Approximate values: calculated results with some random noise added.

According to approximate DFT-r2SCAN, the segregation energy (from the interior of In0.25Ga0.75As) for Ga- or In-site Be at the In$_{0.25}$Ga$_{0.75}$As-on-GaAs(001) interface (0.78 x 10^14 cm^-2) equals 0.06 eV.
Within approximate PBE0, the transition level above valence band (-1/-2) for the $\mathrm{Ti_{Hf}}$-$\mathrm{Lu_{Hf}}$ complex in monoclinic hafnium(IV) oxide (P2$_{1}$/c) comes to about 4.1 eV.
Evaluating the transition level above valence band (-1/-2) for Li on Al's site next to Zn on Al's site in wurtzite AlN (P63mc) with approximate DFT-HSE06 gives 1.71 eV.
Result for a bilayer with SrFI on top of W$_{0.5}$Mo$_{0.5}$S$_{2}$, approximate r2SCAN+rVV10 with HSE06 band edges level, electron barrier from the lower sheet into the upper: 2.19 eV.
